1. Ti5Hg3 [I4/mcm], (411) face: ML-r2SCAN surface energy 1.56 J/m2
2. Rh5N6 [R-3c], (12-32) face: ML-r2SCAN surface energy 1.45 J/m2
3. YSc2Al5S12 [Ia-3d], (110) face: ML-r²SCAN+rVV10 surface energy 0.83 J/m2
4. Sc2Au2Ga [P4/mbm], (110) surface: ML-r2SCAN surface energy 1.41 J/m2